At 300 K, SrLaFeCuO5 has an ML-estimated elastic stiffness constant C12 of 130 GPa.